Estimated by a model fitted to DFT

Formula, Symmetry, Case, Functional, Result
4H-SiC, P63mc, "S on C's site next to interstitial vanadium (V, which isn't a vacancy)", ML-DFT-HSE06, "pair binding energy (S_C²⁺ + vanadium_i⁺ -> (S_C–vanadium_i)³⁺, energy released on pairing) -0.83 eV"
monoclinic HfO2, -, one Al atom in place of a host Hf atom next to one N atom in an interstitial position, estimated HSE06, "binding energy, neutral complex from neutral partners 3.05 eV"
alpha-quartz SiO2, -, complex of P on the Si sublattice and Ge occupying one Si site at nearest-neighbour separation, ML-estimated HSE06, binding energy associated with Ge_Si(0) + P_Si(+1) → Ge_Si–P_Si(+1) 0.09 eV